Estimated by a model fitted to DFT

estimated r2SCAN+rVV10 gives half-Heusler niobium iron antimonide (110) covered by rhombohedral Ba₃W₂O₉(01-12) a work of separation of 1.12 J/m².

estimated r2SCAN+rVV10 gives orthorhombic InGaN₂(010) [wurtzite (10-10)] covered by β-Co(111) (remark: this method failed a lab check: work of separation) a work of separation of 2.45 J/m².

estimated r2SCAN+rVV10 predicts that tetragonal barium ditelluride (112) covered by cubic carbon(100) has a work of separation of 1.89 J/m².

estimated r2SCAN+rVV10 predicts that orthorhombic yttrium monosilicide (001) covered by hexagonal hafnium(0001) has a work of separation of 2.78 J/m².

estimated r2SCAN+rVV10 gives hexagonal niobium nitride (10-10) covered by cubic TiIr₃(111) a work of separation of 3.06 J/m².

estimated r2SCAN+rVV10 gives titanium nitride (001)/SrO-terminated cubic perovskite-structured strontium titanate (001) (remark: this method failed a lab check: a work of adhesion's change between two substrates) a work of separation of 0.79 J/m².

estimated r2SCAN+rVV10 gives Cmcm La3TaO7(100) on Fm-3m MgSe(100) a work of separation of 0.5 J/m².

estimated r2SCAN+rVV10 predicts that hexagonal SrIn₂P₂(10-10) covered by cubic BaMoO₃(110) (remark: this method failed a lab check: work of separation) has a work of separation of 0.84 J/m².

estimated r2SCAN+rVV10 gives P4/mmm BaNb4O6(100) on Cmcm VB(111) a work of separation of 3.44 J/m².

estimated r2SCAN+rVV10 gives tetragonal copper dialuminide (211) covered by cubic scandium trialuminide (110) a work of separation of 2.52 J/m².

estimated r2SCAN+rVV10 predicts that hexagonal niobium nitride (10-10) covered by tetragonal dimolybdenum nitride (101) has a work of separation of 3.43 J/m².

estimated r2SCAN+rVV10 gives cubic potassium magnesium fluoride (110) covered by orthorhombic ruthenium diantimonide (110) a work of separation of 0.36 J/m².

estimated r2SCAN+rVV10 predicts that P63/mmc Er(0001) on P3m1 CuScS2(11-20) (remark: this method failed a lab check: work of separation) has a work of separation of 2.33 J/m².

estimated r2SCAN+rVV10 gives rhombohedral RbNdS₂(10-14) covered by tetragonal praseodymium oxytelluride (103) a work of separation of 0.92 J/m².

estimated r2SCAN+rVV10 gives P4/mmm FePt(001) on P63/mmc NiSb(10-11) a work of separation of 3.49 J/m².

estimated r2SCAN+rVV10 predicts that cubic silver oxide (110) covered by cubic zirconium oxysulfide (110) has a work of separation of 1.34 J/m².